Rough figures, taken from calculations and perturbed at random.

Note on the $\mathrm{Hf_{Al}}$-$\mathrm{V_{O}}$ associate in theta-aluminum(III) oxide: (+/0) defect level above the top of the valence band with approximate PBE0 is 4.52 eV.
Using approximate hybrid DFT (HSE06), we find that the (0/-) defect level above the top of the valence band for $\mathrm{Mg_{C}}$ in cubic diamond (carbon) is about 1.8 eV.
For the (0/2-) defect level above the top of the valence band of $\mathrm{O_{i}}$ in beta-trisilicon tetranitride (P6$_3$/m, #176) (remark: the host may rearrange around O_i(-2)), approximate hybrid DFT (HSE06) yields 2.02 eV.
Going by approximate PBE0, the (2+/+) defect level above the top of the valence band for the $\mathrm{Ti_{In}}$-$\mathrm{O_{i}}$ associate in bixbyite diindium trioxide should be 1.04 eV.
For the (+/-) defect level above the top of the valence band of the $\mathrm{N_{O}}$-$\mathrm{Sr_{La}}$ associate in rhombohedral perovskite lanthanum aluminium oxide (remark: the host may rearrange around N_O–Sr_La(+1)), approximate hybrid DFT (HSE06) yields about 1.6 eV.
We report the approximate hybrid DFT (HSE06) (2+/+) defect level above the top of the valence band for the $\mathrm{Al_{Mg}}$-$\mathrm{V_{Mg}}$ associate in rock-salt magnesium monoxide as -0.11 eV.
For the $\mathrm{Si_{Hf}}$-$\mathrm{V_{Hf}}$ associate in monoclinic ordered Hf$_{0.5}$Zr$_{0.5}$O$_2$ (Pc, #7, ordered alloy structure) (remark: Si_Hf–v_Hf(+1) can rearrange into a lower defect; the host may rearrange around Si_Hf–v_Hf(+1); a lower state of Si_Hf–v_Hf(+1) may be missing; the host may rearrange around Si_Hf–v_Hf(0)), the (+/0) defect level above the top of the valence band expected from approximate DFT (r2SCAN) is 0.2 eV.
At the approximate hybrid DFT (HSE06) level, the (-/2-) defect level above the top of the valence band for Mg on Hf's site next to interstitial Li in monoclinic HfO2 (P21/c) (remark: at or just beyond a band edge in HSE06) is 5.38 eV.
In this work, the (2+/+) defect level above the top of the valence band for the $\mathrm{Sn_{Zn}}$-$\mathrm{V_{Zn}}$ associate in zincite (zinc monoxide) at the approximate PBE0 level is about -0.1 eV.
